# Surrogate-model predictions for possibly hypothetical materials (not simulated directly)

compound; symmetry; functional; direct optical absorption onset E_onset at 10 μm⁻¹ [eV]
Tl2MgSnSe4; P222; ML-r²SCAN+rVV10 shifted to the HSE06 gap; 2.59
Sr4Mo2O9; P321; ML-r²SCAN shifted to the HSE06 gap; 2.85
Co3Cr7O13At; R3c; ML-r²SCAN+U shifted to the HSE06 gap; 3.44
Na2HfMgUTe6; P2_1; ML-r²SCAN+rVV10 shifted to the HSE06 gap; 1.88
Cs2RbSn6Cl15; I4/mcm; ML-r²SCAN+rVV10 shifted to the HSE06 gap; 3.99
CdSnF6; R-3; ML-r²SCAN shifted to the HSE06 gap; 7.38
KTa2AgW2O12; C2/m; ML-r²SCAN+rVV10 shifted to the HSE06 gap; 4.31
K2ThGe18Pb3Se27; P21; ML-r²SCAN+rVV10 shifted to the HSE06 gap; 2.31
Sr2CoNpO6; Fm-3m; ML-r²SCAN+U shifted to the HSE06 gap; 3.71
CsNa7Tl8Pb16I48; R3; ML-r²SCAN+rVV10 shifted to the HSE06 gap; 3.15
Na2UBiTe4; P2/m; ML-r²SCAN+rVV10 shifted to the HSE06 gap; 2.07
C17H16ClNO; P-1; ML-r²SCAN+rVV10 shifted to the HSE06 gap; 4.11